Estimates for ideal, clean interfaces

Task: estimate the ML-estimated r²SCAN+rVV10 result for Li(100)/NdGa$_2$(10-12).
Answer: work of separation 1.77 J/m2

Q: What does ML-estimated r²SCAN+rVV10 give for Fm-3m Fe3Si(111) on P213 RhSi(111)?
A: The work of separation is 4.8 J/m2.

Task: estimate the ML-estimated r²SCAN+rVV10 result for Ag$_3$Sn(100)/K$_2$O(111) (remark: this method failed a lab check: work of separation).
Answer: work of separation 0.46 J/m2

Task: estimate the ML-estimated r²SCAN+rVV10 result for Cr$_2$AlC(0001)/Ca$_2$Nb$_2$O$_7$(110) (remark: this method failed a lab check: work of separation).
Answer: work of separation 1.23 J/m2

Task: estimate the ML-estimated r²SCAN+rVV10 result for Li-ended LiAlO$_2$(101) with a CoAl(110) overlayer (remark: this method failed a lab check: a work of adhesion's change between two substrates).
Answer: work of separation 0.87 J/m2

Q: What does ML-estimated r²SCAN+rVV10 give for Pt(111)/IrF$_3$(10-14) (remark: this method failed a lab check: work of separation)?
A: The work of separation is 2.21 J/m2.

Q: What does ML-estimated r²SCAN+rVV10 give for Ni(001) on V-ended VB2(0001) (aluminium diboride structure) (remark: this method has passed no lab check, and failed one on pairs that react)?
A: The work of separation is 5.72 J/m2.

Task: estimate the ML-estimated r²SCAN+rVV10 result for SnWO$_4$(010)/MoSe$_2$(0001).
Answer: work of separation 0.21 J/m2

Q: What does ML-estimated r²SCAN+rVV10 give for Ta$_2$O$_5$(110) with an Al(001) overlayer (remark: this method failed a lab check: a work of adhesion's change between two substrates)?
A: The work of separation is 1.09 J/m2.

Task: estimate the ML-estimated r²SCAN+rVV10 result for Ce(111) on Hf-ended SrHfO3(010) (orthorhombic perovskite structure) (remark: this method failed a lab check: a work of adhesion's change between two substrates).
Answer: work of separation 1.78 J/m2

Q: What does ML-estimated r²SCAN+rVV10 give for VC(110) with a Cu$_3$Au(111) overlayer (remark: this method has passed no lab check, and failed one on pairs that react)?
A: The work of separation is 3.39 J/m2.

Q: What does ML-estimated r²SCAN+rVV10 give for Pm-3m ScRh3(110) on I4/m Hf5Te4(100)?
A: The work of separation is 2.14 J/m2.